{"compound": "MnHf4(PO4)6", "space_group": "R-3", "system": "(01-12) face, from the bulk band edges", "method": "ML-r2SCAN+U", "ionization potential (IP) [eV]": 8.71}
{"compound": "amorphous Nb66Ge34 oxide", "method": "ML-DFT-r2SCAN", "remark": "a learned potential made the glass", "zero-frequency dielectric constant": 14.5}
{"compound": "Cd0.75Mg0.25O/Ga0.75In0.25N heterojunction, (0001) orientation, at the in-plane lattice constant of GaN", "method": "ML-HSE06 with spin–orbit coupling", "remark": "this method failed a lab check", "CBO (In0.25Ga0.75N − Mg0.25Cd0.75O) [eV]": 0.45}
{"compound": "Li3AlH4S2N2O8", "space_group": "P-1", "method": "ML-DFT-r2SCAN", "bulk modulus [GPa]": 41.8}
{"compound": "Ga0.25In0.75As/Al0.6875Ga0.3125As0.75Sb0.25 heterojunction, (001) orientation, at the in-plane lattice constant of InP", "method": "ML-HSE06 with spin–orbit coupling", "remark": "this method failed a lab check", "CBO (Al0.6875Ga0.3125As0.75Sb0.25 − In0.75Ga0.25As) [eV]": 0.98}
{"compound": "Na2(BrO2)(BrO3)", "space_group": "P1", "system": "(10-1) face", "method": "ML-DFT-r2SCAN", "E_surf [J/m²]": 0.20}
{"compound": "Cs2MgI4", "space_group": "I4/mmm", "method": "ML-r2SCAN+rVV10", "estimated E_gap [eV]": 3.42}
{"compound": "SrPb(SO4)2", "space_group": "Fmmm", "method": "ML-DFT-r2SCAN", "conduction-band effective mass [m0]": 1.19}
{"compound": "Ba2MgO3", "space_group": "C2/c", "system": "neutral magnesium vacancy, in the magnesium-rich limit", "method": "ML-DFT-r2SCAN", "formation energy [eV]": 8.00}
{"compound": "Ge0.875Si0.125/GaAs heterojunction, (001) orientation, at the in-plane lattice constant of Si0.375Ge0.625", "method": "ML-HSE06 with spin–orbit coupling", "remark": "this method failed a lab check", "CBO (GaAs − Si0.125Ge0.875) [eV]": -0.05}
{"compound": "AlGaAs2 (001) with a Zr5Ge3 overlayer", "method": "ML-DFT-r2SCAN", "γ_int [J/m²]": 0.23}
{"compound": "Cu2ThI6", "space_group": "C2/m", "method": "ML-DFT-r2SCAN", "formation enthalpy [eV/atom]": -0.87}
{"compound": "Ba3MgTa2O9", "space_group": "P-3m1", "system": "O vacancy", "method": "ML-DD-RSH-CAM", "remark": "further charges may be stable", "E(+/0) - E_VBM [eV]": 5.07}
{"compound": "P21/c HfO2(10-1) on P-3m1 MgBe2N2(0001)", "method": "ML-r2SCAN+rVV10 with HSE06 band edges", "VBO (HfO2 − MgBe2N2) [eV]": -2.07}
{"compound": "Ti2SiC", "space_group": "P6_3/mmc", "system": "(10-12) face", "method": "ML-DFT-PBEsol", "work function φ [eV]": 3.41}
{"compound": "Sm5SiTe5", "space_group": "C2/m", "method": "an ML model of the bands' velocities (r2SCAN, with PBEsol's spin-orbit correction)", "unscreened plasma frequency ω_p from the r²SCAN functional [eV]": 2.54}
{"compound": "ZnBeGe2N4", "space_group": "I-4", "system": "nitrogen vacancy", "method": "ML-r2SCAN with HSE06 band edges", "remark": "further charges may be stable", "E(0/-) - E_VBM [eV]": 3.14}
{"compound": "Ti9Mn8Al4Cr24W3", "space_group": "R3m", "method": "ML-DFT-r2SCAN", "estimated E_gap [eV]": 0.00}
{"compound": "Na3Ra2NpS6", "space_group": "C2/m", "method": "ML-DFT-HSE06", "estimated E_gap [eV]": 1.79}
{"compound": "Ga0.125In0.875As/AlAs heterojunction, (001) orientation, at the in-plane lattice constant of InP", "method": "ML-HSE06 with spin–orbit coupling", "remark": "this method failed a lab check", "CBO (AlAs − In0.875Ga0.125As) [eV]": 0.78}
{"compound": "ZrNbMn4", "space_group": "P63mc", "system": "(11-22) surface", "method": "ML-DFT-PBEsol", "E_surf [J/m²]": 3.04}
{"compound": "LaYZn2As2O2", "space_group": "P-421m", "system": "(100) surface, from the bulk band edges", "method": "ML-DFT-HSE06", "ionization potential (IP) [eV]": 3.91}
{"compound": "ordered Sr0.5Ca0.5TiO3", "space_group": "Pmc2_1", "system": "(111) face", "method": "ML-DFT-r2SCAN", "E_surf [J/m²]": 1.26}
{"compound": "Al0.3125Ga0.6875P0.8125Sb0.1875/MgS heterojunction, (110) orientation, at the in-plane lattice constant of Ge0.875Sn0.125", "method": "ML-HSE06 with spin–orbit coupling", "remark": "this method failed a lab check", "VBO (Al0.3125Ga0.6875P0.8125Sb0.1875 − MgS) [eV]": 2.43}
{"compound": "LaRhPdIn", "space_group": "P-6m2", "method": "ML-DFT-r2SCAN", "plasma energy ħω_p [eV]": 4.00}
{"compound": "Cu3Au(111) on ZrC(110) (rock salt structure)", "method": "ML-r2SCAN+rVV10", "remark": "this method failed a lab check", "work of interfacial separation per unit area [J/m²]": 3.23}
{"compound": "Hf4Pb2C3", "space_group": "Pmma", "method": "ML-DFT-PBEsol", "bulk resistivity at room temperature [μΩ cm]": 20.5}
{"compound": "F-43m AlAs(110) on Fm-3m ThGe(100)", "method": "ML-r2SCAN+rVV10", "remark": "this method failed a lab check", "interface separation energy [J/m²]": 1.09}
{"compound": "MgVB14", "space_group": "Imma", "system": "(110) surface", "method": "ML-DFT-r2SCAN", "work function φ [eV]": 4.48}
{"compound": "HfZrRh2", "space_group": "P4/mmm", "method": "ML-r2SCAN+rVV10", "formation enthalpy [eV/atom]": -0.85}
{"compound": "a-C7H3 (mass density 2.259 g cm⁻³)", "method": "ML-r2SCAN+rVV10", "remark": "a learned potential made the glass", "formation energy E_f [eV/atom]": 0.30}
{"compound": "Ba3RaTi4O12", "space_group": "I4mm", "system": "vacancy-mediated oxygen self-diffusion, ion charge: -2, path: the easiest", "method": "ML-HSE06 on a learned potential's paths", "migration energy barrier [eV]": 0.55}